Formula; Symmetry; System; Theory; Remark; Result
orthorhombic Y₄GaSbS₉; Aea2; -; ML-DFT (r2SCAN); -; predicted band gap 2.64 eV
PbSi2O5; P21/c; Si on O's site; ML-hybrid DFT (HSE06); further charges may be stable; transition level above valence band (0/-1) 3.19 eV
In₀.₄Zn₀.₃₄Sn₀.₁₄Si₀.₁₂O₁.₄₆ glass; -; -; ML-r²SCAN+rVV10; a learned potential made the glass; density 5.95 g/cm³
InAlAs (62.5% In)–In₀.₃₁₂₅Al₀.₆₈₇₅As₀.₈₇₅P₀.₁₂₅ heterointerface, (001) orientation, at the in-plane lattice constant of AlAs₀.₃₇₅Sb₀.₆₂₅; -; -; ML-HSE06+SOC; this method failed a lab check; hole barrier from the first layer into the second 0.06 eV
tetragonal Cs₂K₄Co₂O₅; P4₂/mnm; -; ML-hybrid DFT (HSE06); -; predicted band gap 3.14 eV
trigonal Sc₄Ta₂B₆As₃; P-3m1; -; ML-DFT (r2SCAN); -; predicted band gap 0.00 eV
Na2Ce2HfTi3O12; Cc; -; ML-r²SCAN and HSE06; -; static dielectric constant 55.8
monoclinic Rh₂Co₄SiAs; P2₁/m; (001) surface; ML-DFT (r2SCAN); -; work function 4.62 eV